Estimated by a model fitted to DFT

crystal; method; remark; work per unit area to separate the interface into two free surfaces [J m-2]
P63/mcm Hf5Si3(0001) on Cmcm La3TaO7(110); estimated r²SCAN+rVV10; this method failed a lab check: work of separation; 2.34
Cmcm NbB(001)/Im-3m Ta(110) stack; estimated r²SCAN+rVV10; -; 4.71
P63/mmc PtSn(10-10)/Pmmn CuTe(001) stack; estimated r²SCAN+rVV10; -; 0.49
P21/c TaON(100) on Fm-3m NaF(100); estimated r²SCAN+rVV10; -; 0.34